ML-r²SCAN gives Al$_{12}$Ir$_4$Ni$_9$Pd$_3$Re (space group Ima2, orthorhombic) a Debye velocity of 3.2 km/s.
ML-r²SCAN gives SiTa$_3$ (space group Pm-3n, cubic) an interband ε$_2$ at 1.5 eV of 29.
ML-r²SCAN gives CrOS$_2$Y (space group C2/m, monoclinic) a single-crystal elastic constant C12 of 72 GPa.
ML-r²SCAN+rVV10 gives La$_4$RbSTe$_2$ (space group P2/m, monoclinic) a Fermi-level density of states of 0.64 per eV per atom.
ML-r²SCAN gives Ca2Ni3Sn (space group R-3m) a single-crystal elastic constant C33 of 157 GPa.
ML-r²SCAN gives Co8Cu (space group I4/mmm) a Fermi-level density of states of 0.64 per eV per atom.
ML-r²SCAN predicts that AlBa$_2$Pt$_4$Si$_3$ (space group P-4m2, tetragonal) has a R at λ = 633 nm of 59 %.
ML-r²SCAN predicts that BiCa$_2$O$_{26}$Sc$_7$Zr$_6$ (space group Amm2, orthorhombic) has a single-crystal elastic constant C33 of 266 GPa.